# ML estimates for materials that may not exist

When Mg2As2O5 in P-1 is calculated with ML-r2SCAN and HSE06, the static relative permittivity is 7.1.